Crystal  Space group  Functional  Result
orthorhombic La3PdAu2  Immm  ML-r2SCAN meta-GGA  Im ε_inter at ħω = 1 eV 32.4
orthorhombic Ti6O2Ge  Pnnm  ML-r2SCAN meta-GGA  reflectance at 450 nm 51.5 %
orthorhombic Ta2AlFe3N2O8  Pnma  ML-r2SCAN meta-GGA  intensity of the strongest infrared line 3006 km/mol
P-3m1 La2O2S(0001) on P63/mmc MoTe2(0001)  -  ML-r2SCAN+rVV10 with HSE06 band edges  barrier height for electrons going from MoTe2 to La2O2S 2.26 eV
rhombohedral Mg3Al2S6  R3  ML-HSE06 hybrid DFT  normal-incidence reflectance below the band gap 0.109
trigonal Sn3Hf2TiO9  P-3m1  ML-HSE06 hybrid DFT  n 2.41
C3H9ClN2O2  P21  ML-r2SCAN+rVV10  elastic stiffness constant C13 13 GPa
tetragonal SrZr2CoCu2Ga3  P-4m2  ML-r2SCAN meta-GGA  Im ε_inter at ħω = 1.5 eV 24.2